1. tetragonal Mg4Cd3Se2S5 in I-4m2, no. 119, (001)-oriented surface: ML-r2SCAN+rVV10 surface energy γ 0.74 J m⁻²
2. orthorhombic Au2Pt in Pnma, no. 62: ML-DFT-r2SCAN heat of formation 0.02 eV per atom
3. Pbam Ca2SnO4(010) on R-3m GeSb2Te4(0001): ML-r2SCAN+rVV10 with HSE06 band edges valence-band offset (Ca2SnO4 minus GeSb2Te4) -2.63 eV
4. Ni3BiP9Rh2 in P-31m: ML-DFT-r2SCAN bulk modulus B 147 GPa
5. P2_1/c lanthanum oxyorthosilicate (010) on a F-43m gallium antimonide (110) substrate: ML-r2SCAN+rVV10 with HSE06 band edges valence-band offset (La2SiO5 minus GaSb) -3.54 eV
6. interface of In0.375Al0.125Ga0.5As0.9375Sb0.0625 with InGaAs (31.25% In) (substrate: InP(001)): ML-HSE06 with spin–orbit coupling (remark: this method failed a lab check) valence-band offset (In0.375Al0.125Ga0.5As0.9375Sb0.0625 minus In0.3125Ga0.6875As) -0.04 eV
7. tetragonal Mn2Sb (dimanganese antimonide) in P4/nmm, no. 129, paired Mn-on-Sb and Sb-on-Mn antisites, charge: 0: ML-DFT-r2SCAN formation energy of a close antisite pair 2.65 eV
8. orthorhombic MgTi2O5 (magnesium dititanate) in Cmcm, no. 63, Fe-for-Mg substitution (Fe_Mg): ML-DFT-HSE06 (remark: further charges may be stable) E(0/+) - E_VBM 3.33 eV
9. interface of In0.3125Al0.125Ga0.5625N with MgZnO (6.25% Mg) (substrate: ZnO(0001)): ML-HSE06 with spin–orbit coupling (remark: this method failed a lab check) valence-band offset (In0.3125Al0.125Ga0.5625N minus Mg0.0625Zn0.9375O) 0.18 eV
10. amorphous Ta2O5–SiO2–Y2O3 (59 mol% Ta2O5, 29.1 mol% SiO2, 12 mol% Y2O3): ML-DFT-r2SCAN (remark: a learned potential made the glass) formation energy per atom -3.02 eV per atom
11. amorphous Si0.89Ta0.11O1.09N0.64: ML-DFT-HSE06 (remark: a learned potential made the glass) estimated electronic gap counting tail states 3.40 eV
12. I4_1/amd hafnium silicate (110) on a R-3m strontium orthovanadate (01-12) substrate, lattice match 2: ML-r2SCAN+rVV10 with HSE06 band edges valence-band offset (HfSiO4 minus Sr3V2O8) -0.64 eV